ML-DFT-r2SCAN predicts that Ba2Sc3Ag4Pd in P1 has a bulk modulus of 45.9 GPa.
ML-DFT-r2SCAN predicts that the SiCBr3F3(1 1 -1) surface in C2/m has an ionization energy of 7.55 eV.
ML-DFT-r2SCAN predicts that CsHg2AlTe4 in I222 has a mean lattice thermal conductivity with one isotope of each element at 300 K by the Boltzmann equation in r2SCAN of 0.36 W/(m K).
ML-r2SCAN with HSE06 band edges gives PtGa2 on GaAs(110) (remark: this method failed a lab check) an electron barrier of 0.79 eV.
ML-DFT-r2SCAN predicts that Ba3Sc2O5F2 in I4/mmm has a hole mass of 1.96 m_e.
ML-DFT-HSE06 gives Sb on Ga's site in GaSb in P63mc (remark: further charges may be stable) a transition level above valence band (+1/0) of 0.50 eV.
ML-DFT-HSE06 predicts that a barium-site vacancy in KBaYSi2O7 in P2_1/c (remark: further charges may be stable) has a transition level above valence band (+1/0) of 0.36 eV.
ML-r2SCAN+rVV10 with HSE06 band edges gives PtO2(100) (Pnnm) covered by Ag2SeO4(001) (Fddd) a valence offset (film less substrate) of -0.09 eV.
an ML model of a learned potential gives amorphous SiO2–MgO–Al2O3 (54.8 mol% SiO2, 37.6 mol% MgO, 7.5 mol% Al2O3) a density of 2.54 g/cm³.
ML-DFT-r2SCAN gives C7H7BrOS in P2_12_12_1 (temperature: 300 K) an isotopically pure lattice thermal conductivity of 1.16 W/(m K).
ML-DFT-r2SCAN gives the (010) surface of WAlC in Cmcm a surface energy of 1.77 J/m².
ML-DFT-r2SCAN predicts that ordered ZnSi1.5Ge0.5O5 in Pbcm has a mean lattice thermal conductivity with one isotope of each element at 300 K by the Boltzmann equation in r2SCAN of 4.2 W/(m K).
ML-DFT-r2SCAN predicts that La5Mg2Sb8Ir8Au3 in P-4m2 has a plasma frequency of 3.26 eV.
ML-r2SCAN+rVV10 gives LaAgSb2O5 in Pca2_1 an electron effective mass of 0.66 electron masses.
ML-r2SCAN+rVV10 predicts that SrAl4O7(110) (C2/c)/GaGeTe(0001) (R-3m) (remark: this method failed a lab check) has a work of separation of 0.35 J/m².
ML-DFT-r2SCAN predicts that TiTe/diamond(111) has an interface energy of 2.76 J/m².